Calculated results with some random noise added

When O occupying one N site and substitutional Mg on the Al site side by side in wurtzite AlN is calculated with approximate HSE06, the binding energy of the neutral pair is 5.88 eV.
We ran approximate HSE06 on the 1NN complex of one Mg atom in place of a host Ga atom with the H_i defect in wurtzite GaN and found that its binding energy (attraction positive) for Mg_Ga(-1) + H_i(+1) → Mg_Ga–H_i(0) is 0.96 eV.
We ran approximate HSE06 on Mg on the Hf site paired with a Sr_Hf substitution in HfO2 [Pca21] and found that its binding energy (positive if they attract) (Fermi level at mid-gap) is -0.52 eV.
We ran approximate HSE06 on the Sc_Si-H_i pair in 4H-SiC and found that its binding energy (positive if they attract) (Fermi level at the conduction band's bottom) is 0.29 eV.
When Sn in place of one Si atom next to a Li_i interstitial in diamond cubic Si [Fd-3m] is calculated with approximate HSE06, the neutral complex dissociation energy is 0.43 eV.
We ran approximate HSE06 on the Ti-on-Hf substitution and one N atom in place of a host O atom side by side in HfZrO4 [Pc] (an ordered alloy) and found that its Fermi-level-dependent binding energy at the conduction band's bottom is -0.31 eV.